Machine-learning estimates, not calculations

ML-estimated r2SCAN+rVV10 run on Ccce AuSn4(010) on P63/mmc Ta2GaC(0001) finished: work of separation W_sep = 3.25 J m-2
ML-estimated r2SCAN+rVV10 run on LaMg (100) [Pm-3m]/FeNi3 (100) [Pm-3m] interface finished: work of separation W_sep = 3.36 J m-2
ML-estimated r2SCAN+rVV10 run on K2SiF6 (110) [Fm-3m]/SiGe (110) [F-43m] interface finished: work of separation W_sep = 0.27 J m-2
ML-estimated r2SCAN+rVV10 run on PrCd (100) [Pm-3m]/NdS (100) [Fm-3m] interface finished: work of separation W_sep = 1.17 J m-2